Estimates from a network trained on simulations for materials that may not exist:

ML-DFT-r2SCAN predicts that Fe2O3Tl in P2_1/m, No. 11 has a magnon bandwidth of 145 meV.